Estimated by a model fitted to DFT

[ML-estimated r²SCAN+rVV10] P6/mmm ZrB2(10-11) on R3m BaTiO3(11-20) (remark: this method failed a lab check: work of separation): work of separation = 1.61 J/m²
[ML-estimated r²SCAN+rVV10] Pmmn Ag3Sn(100) on P63/mmc MgMoN2(0001) (remark: this method failed a lab check: work of separation): work of separation = 1.81 J/m²
[ML-estimated r²SCAN+rVV10] TiN(100) (Fm-3m)/Sr3V2O8(0001) (R-3m) (remark: this method failed a lab check: work of separation): work of separation = 0.81 J/m²
[ML-estimated r²SCAN+rVV10] NbN(10-12) (P-6m2)/Pt2Si(100) (I4/mmm): work of separation = 3.86 J/m²
[ML-estimated r²SCAN+rVV10] W5Si3(100) (I4/mcm)/Mo3Te4(10-11) (R-3): work of separation = 1.78 J/m²
[ML-estimated r²SCAN+rVV10] Rh(110) (Fm-3m)/MoS2(0001) (R3m) (remark: this method failed a lab check: work of separation): work of separation = 1.87 J/m²
[ML-estimated r²SCAN+rVV10] InTe(111) (Fm-3m)/Nb2C(100) (Pnma): work of separation = 2.26 J/m²
[ML-estimated r²SCAN+rVV10] Co(10-11) (P63/mmc)/ZrN(100) (Fm-3m): work of separation = 2.79 J/m²
[ML-estimated r²SCAN+rVV10] P63/mmc Mg(10-11) on P63/mmc Co(0001): work of separation = 2.69 J/m²
[ML-estimated r²SCAN+rVV10] YSi2(11-20) (P6/mmm)/LaS(100) (Fm-3m): work of separation = 1.21 J/m²
[ML-estimated r²SCAN+rVV10] Ca(100) (Fm-3m)/Nb(100) (Im-3m): work of separation = 1.71 J/m²
[ML-estimated r²SCAN+rVV10] film of Sr(001) on Ta2C(01−12) (remark: this method has passed no lab check, and failed one on pairs that react): work of separation = 1.67 J/m²
[ML-estimated r²SCAN+rVV10] Ho(10-10) (P63/mmc)/TbHg(110) (Pm-3m): work of separation = 2.29 J/m²
[ML-estimated r²SCAN+rVV10] YPt2(111) (Fd-3m)/CoSi2(110) (Fm-3m): work of separation = 3.45 J/m²
[ML-estimated r²SCAN+rVV10] CsPbBr3(110) (Pm-3m)/AgLaOS(102) (P4/nmm): work of separation = 0.42 J/m²
[ML-estimated r²SCAN+rVV10] V3Sn(111) (Pm-3n)/BAs(111)A (F-43m) (remark: this method failed a lab check: work of separation): work of separation = 3.73 J/m²